Formula  Space group  System  Theory  Remark  Result
Ir6Rh5Co(001)  #71  -  ML-r2SCAN  -  work function Φ 5.08 eV
Rh8AgCo8Mn2Ca5(121)  #25  -  ML-r2SCAN  -  work function Φ 3.66 eV
Pd2ZrP2(0001)  #164  -  ML-r2SCAN  -  work function Φ 4.75 eV
cubic antiperovskite Sr3AsN(110)  -  -  ML-r2SCAN  -  IP 1.72 eV
amorphous Si63P27Zr10 oxide  -  -  ML-r²SCAN+rVV10  a learned potential made the glass  elastic modulus (E) 62 GPa
CaxPb1−xHfO3 (x = 0.5)–BaxPb1−xZrO3 (x = 0.5) heterointerface, pseudomorphic on BiSc0.75In0.25O3(001)  -  -  an ML model of a dielectric-dependent hybrid + SOC  this method failed a lab check  valence band offset ΔEv (positive if lower in Ba0.5Pb0.5ZrO3) 0.43 eV
amorphous Si29.2La9.2O40N21.5  -  -  ML-r²SCAN+rVV10  a learned potential made the glass  elastic modulus (E) 107 GPa
ordered Al4.5Ga1.5V4Pd  #194  -  ML-PBEsol  -  shear modulus μ 83 GPa
C8H8ClNO2  P21  interstitial Mg  an ML model of the study of a defect (r²SCAN, against HSE06's band edges)  further charges may be stable  formation energy of the defect with the Fermi level at mid-gap, under growth conditions that favour it 3.58 eV
Ag3BiO3  I-43m  interstitial Bi, in the growth that favours it most  ML-r²SCAN with HSE06 band edges  further charges may be stable  defect formation enthalpy with the Fermi energy at midgap 3.77 eV
Co4ZrSc5  #123  -  ML-r2SCAN  -  predicted band gap 0.00 eV
MgRaS2(100)  #14  from the bulk band edges  ML-HSE06  -  IP 5.56 eV
AlBa2B(100)  #225  -  ML-r²SCAN+rVV10  -  surface formation energy 0.46 J/m²
BiAsO3  Pna21  at 300 K  ML-r2SCAN  -  phonon thermal conductivity of the isotopically pure crystal 1.56 W/(m K)
ScY19S19(210)  #87  -  ML-r2SCAN  -  work function Φ 2.34 eV
β-Al0.75In0.5Ga0.75O3–β-(AlxGa1−x)2O3 (x = 0.25) heterointerface, pseudomorphic on β-Al1.25In0.25Ga0.5O3(001)  -  -  an ML model of a dielectric-dependent hybrid + SOC  this method failed a lab check  conduction band offset ΔEc (positive if lower in β-Al0.75In0.5Ga0.75O3) 0.40 eV
Sc2Ta3Ti(110)  #42  -  ML-r2SCAN  -  work function Φ 3.59 eV
Bi2SiSe5  #14  -  ML-HSE06  -  predicted band gap 1.70 eV
ScSb(100) [Fm-3m]/Cu3Al(001) [Pmmn]  -  -  ML-r²SCAN+rVV10  this method failed a lab check  W_sep 1.56 J/m²
GaNi(02-21)  #166  -  ML-r2SCAN  -  surface formation energy 1.58 J/m²
C5H5Ba  #62  -  ML-r²SCAN+rVV10  without LO-TO splitting  highest Γ-point phonon frequency 3219 cm^-1
InSr2SbO6  #87  Li atom occupying a Sr lattice site (Li_{Sr})  ML-DD-RSH-CAM  further charges may be stable  (+/0) level relative to the valence band maximum 1.28 eV
amorphous Ga51Si29Ge20 oxide  -  -  ML-r²SCAN with HSE06's shift  a learned potential made the glass; this method failed a lab check  predicted band gap energy by the Tauc method 4.21 eV
ordered Ta0.25Nb0.75C  #166  -  ML-r2SCAN  -  electron-phonon resistivity at 300 K 27.8 μΩ·cm